# Estimates from a network trained on simulations (not calculations)

Calculations on Ti3Pd in P4/mmm with ML-r2SCAN yield an electronic DOS at the Fermi energy of 0.87 per eV per atom. Calculations on Y2PdCu in P4/mmm with ML-r2SCAN yield an electronic DOS at the Fermi energy of 0.659 per eV per atom. Calculations on Ba6H3O in P21/m with ML-r2SCAN+rVV10 yield an electronic DOS at the Fermi energy of 0.445 per eV per atom. With ML-r2SCAN, we obtain for AgAu3Ba4Hf3Zn6 in No. 129 an electronic DOS at the Fermi energy of 0.586 per eV per atom. With ML-r2SCAN, we obtain for Sr4Ho2AlMo2 in P2/m an electronic DOS at the Fermi energy of 0.74 per eV per atom. With ML-r2SCAN, we obtain for Al7Cu30RuPt2 in Cmmm an electronic DOS at the Fermi energy of 0.324 per eV per atom. Calculations on Ca4Mg3Ni2 in No. 12 with ML-r2SCAN yield an electronic DOS at the Fermi energy of 0.599 per eV per atom. With ML-r2SCAN, we obtain for Co2Hf4Zn5 in No. 10 an electronic DOS at the Fermi energy of 0.561 per eV per atom. Calculations on In3NbS6 in I-4m2 with ML-r2SCAN+rVV10 yield an electronic DOS at the Fermi energy of 0.126 per eV per atom. With ML-r2SCAN, we obtain for Ca3In4Sc2 in No. 12 an electronic DOS at the Fermi energy of 0.475 per eV per atom. Calculations on LaSr3Te6Y2 in No. 12 with ML-r2SCAN+rVV10 yield an electronic DOS at the Fermi energy of 0.451 per eV per atom. Calculations on BiLa3S2 in I4/mmm with ML-r2SCAN+rVV10 yield an electronic DOS at the Fermi energy of 0.497 per eV per atom. With ML-r2SCAN, we obtain for BaSrTm in P4/mmm an electronic DOS at the Fermi energy of 0.92 per eV per atom. With ML-r2SCAN, we obtain for La2ZrNi9 in R-3m an electronic DOS at the Fermi energy of 0.75 per eV per atom. With ML-r2SCAN, we obtain for AuMoNbTa in No. 166 an electronic DOS at the Fermi energy of 0.77 per eV per atom. Calculations on BaSr8LaIr10 in P4/mmm with ML-r2SCAN yield an electronic DOS at the Fermi energy of 0.507 per eV per atom. Calculations on CoRh2V in No. 123 with ML-r2SCAN yield an electronic DOS at the Fermi energy of 0.567 per eV per atom. With ML-r2SCAN, we obtain for Mn3NPt in No. 115 an electronic DOS at the Fermi energy of 0.370 per eV per atom. With ML-r2SCAN, we obtain for Sm2CoGe2 in C2/m an electronic DOS at the Fermi energy of 0.487 per eV per atom. With ML-r2SCAN, we obtain for Co5Pt in No. 123 an electronic DOS at the Fermi energy of 0.82 per eV per atom. With ML-r2SCAN, we obtain for InTaTi2 in No. 63 an electronic DOS at the Fermi energy of 0.77 per eV per atom. Calculations on Ga3Mn8RuV4 in No. 187 with ML-r2SCAN yield an electronic DOS at the Fermi energy of 0.553 per eV per atom. Calculations on Pd3NiZn in C2/c with ML-r2SCAN yield an electronic DOS at the Fermi energy of 0.641 per eV per atom. With ML-r2SCAN, we obtain for Bi2O4TeY in No. 123 an electronic DOS at the Fermi energy of 0.128 per eV per atom.